Estimated by a model fitted to DFT

Compound & Functional & Remark & Work of separation [J m⁻²] \\
\hline
trigonal Ti$_{6}$O(10$\bar{1}$0) on TiO$_{2}$(101) [I4$_{1}$/amd] & ML-r2SCAN+rVV10 & this method failed a lab check: work of separation & 3.16 \\
tetragonal TaTe$_{4}$(100) on cubic Cu(111) & ML-r2SCAN+rVV10 & - & 1.19 \\
cubic ScAs(100) on rhombohedral Ba$_{3}$Nb$_{2}$O$_{8}$(01$\bar{1}$2) & ML-r2SCAN+rVV10 & this method failed a lab check: work of separation & 1.03 \\
I4/m Hf5Te4(110) on P4/mmm CuAu(101) & ML-r2SCAN+rVV10 & - & 1.57 \\
orthorhombic Ni$_{2}$Si(100) on cubic Al(111) & ML-r2SCAN+rVV10 & - & 3.55 \\
cubic CuCl(110) on cubic ZnTe(110) & ML-r2SCAN+rVV10 & - & 0.2 \\
I4/mcm Ta5Si3(110) on Fm-3m K2O(110) & ML-r2SCAN+rVV10 & this method failed a lab check: work of separation & 2.22 \\
rhombohedral Ni$_{3}$Se$_{2}$(10$\bar{1}$1) on cubic ScNi$_{2}$(100) & ML-r2SCAN+rVV10 & - & 2.79 \\
hexagonal ThIr$_{5}$(10$\bar{1}$0) on tetragonal Ta$_{3}$B$_{2}$(111) & ML-r2SCAN+rVV10 & - & 6.12 \\
Im-3m Na(111) on I4/mmm WSi2(110) & ML-r2SCAN+rVV10 & - & 1.34 \\
cubic MgSe$_{2}$(100) on orthorhombic Ca$_{3}$SiO(100) & ML-r2SCAN+rVV10 & - & 1.55 \\
cubic ZrIr$_{3}$(100) on orthorhombic BaH$_{2}$(001) & ML-r2SCAN+rVV10 & this method failed a lab check: work of separation & 2.43 \\
hexagonal Mg(0001) on hexagonal PbI$_{2}$(0001) & ML-r2SCAN+rVV10 & this method failed a lab check: work of separation & 0.17 \\
cubic SmRh(110) on cubic SiGe(110) & ML-r2SCAN+rVV10 & this method failed a lab check: work of separation & 2.58 \\
cubic Co$_{2}$MnSn(111) on orthorhombic TaB(111) & ML-r2SCAN+rVV10 & - & 4.83 \\
tetragonal La$_{2}$BiO$_{2}$(101) on rhombohedral PtCoO$_{2}$(0001) & ML-r2SCAN+rVV10 & - & 3.27 \\
orthorhombic YSi(001) on cubic HfW$_{2}$(110) & ML-r2SCAN+rVV10 & - & 3.29 \\
cubic TbZn(110) on rhombohedral KErS$_{2}$(10$\bar{1}$4) & ML-r2SCAN+rVV10 & this method failed a lab check: work of separation & 1.27 \\
F-43m ZnSe(111)A on I222 Ag2BaSnS4(010) & ML-r2SCAN+rVV10 & - & 0.79 \\
P4/mmm MnIr(110) on R-3m RbSmS2(10-11) & ML-r2SCAN+rVV10 & this method failed a lab check: work of separation & 1.31 \\
cubic LaCd(100) on orthorhombic MgGeN$_{2}$(100) & ML-r2SCAN+rVV10 & this method failed a lab check: work of separation & 2.59 \\
monoclinic Sr$_{2}$Ru$_{3}$O$_{10}$(10$\bar{1}$) on orthorhombic GeSe(001) & ML-r2SCAN+rVV10 & this method failed a lab check: work of separation & 1.05 \\
hexagonal Mg(10$\bar{1}$1) on trigonal TiTe$_{2}$(0001) & ML-r2SCAN+rVV10 & - & 0.86 \\
Pnma Ni2Ge(001) on I4/mcm Ba3SiO5(112) & ML-r2SCAN+rVV10 & this method failed a lab check: work of separation & 0.73 \\
rhombohedral Pt$_{3}$Te$_{4}$(0001) on orthorhombic Ca$_{2}$Sn(001) & ML-r2SCAN+rVV10 & this method failed a lab check: work of separation & 0.91 \\
P6/mmm Li3N(11-20) on P-3m1 Mg3Nb6O11(10-10) & ML-r2SCAN+rVV10 & - & 2.74 \\
orthorhombic ZrPtGe(001) on cubic Na(110) & ML-r2SCAN+rVV10 & - & 1.54 \\
Fm-3m Al(111) on P4/nmm PrOI(001) & ML-r2SCAN+rVV10 & this method failed a lab check: work of separation & 0.24 \\
P4/mbm Mo3B2(100) on P41212 Ti5Si4(101) & ML-r2SCAN+rVV10 & - & 4.61 \\
tetragonal Ca$_{4}$Bi$_{2}$O(001) on orthorhombic ThS$_{2}$(011) & ML-r2SCAN+rVV10 & - & 0.67 \\
orthorhombic MoGe$_{2}$(001) on orthorhombic Ni$_{3}$B(001) & ML-r2SCAN+rVV10 & - & 4.1 \\
cubic Nb$_{3}$Au(100) on cubic Nb(110) & ML-r2SCAN+rVV10 & - & 4.45 \\